Estimates, from a fitted model

Columns: ML-estimated atomic volume [Å³]; ML-estimated formation enthalpy [eV/atom]
Th3Co2O9H16 | 9.43, -1.43
tetragonal uranium tin sulfide (USnS) (P4/nmm, #129) | 23.0, -1.19
triclinic protactinium zinc cadmium oxide (Pa2ZnCd2O8) (P-1, #2) | 13.64, -2.76
uranium iron silicide (U2FeSi2) | 17.71, -0.50
RbTh2P3O12 | 14.26, -3.23
Rb2UTa6Cl15O3 | 23.1, -1.93
U3B5H9N2O10 | 10.40, -1.86
barium uranium copper oxide (Ba2UCuO6) | 14.71, -2.92
Na2U0.95Th0.05Cu3S5 | 19.83, -1.05
orthorhombic UH4Se5 (Pbcn, #60) | 21.3, -0.49
Rb2ThP2O8 | 15.86, -3.04
UBiHO5 | 14.26, -2.25
RbUBO5 | 15.64, -2.93
Pu0.75Ti0.25MoBrO5 | 18.10, -2.35
U9Te3O23 | 16.16, -3.12
Rb2UTe3 | 40.4, -1.22
K3U3Co3Ge2O17 | 14.32, -2.48
Pu2Se4Cl2O11 | 16.56, -1.75
Th-Ta compound Th3Ta5 | 23.5, -0.03
rubidium uranium molybdenum oxide (Rb2UMo2O10) | 18.41, -2.47
CsThSe2O8 | 17.01, -1.93
Al-U compound Al8U3 | 19.68, -0.28
Th0.97Y0.03Co1.76Sn1.96 | 19.73, -0.45
thorium platinum boride (Th2PtB10) | 10.54, -0.62
U-Al-Pd compound UAlPd | 19.55, -0.55
Np2TeB | 22.3, -0.67
Cr4MnSi5TaU2 | 15.02, -0.47
actinium sulfide (Ac2S3) | 27.3, -2.52
Na2UV2O9 | 14.32, -2.66
potassium uranium tungsten oxide (K2U2W3O16) | 15.57, -2.61
PrPo | 33.6, -1.53
RbNaThF6 | 16.08, -3.82